Rough figures, taken from calculations and perturbed at random

Q: What does approximate HSE06 give for N on O's site next to interstitial Cu in monoclinic HfO2 (P21/c) (remark: the host may rearrange around N_O–Cu_i(+6); N_O–Cu_i(+6) may not be converged; N_O–Cu_i(+5) may not be converged)?
A: The (6+/5+) transition level above the valence band is 0.58 eV.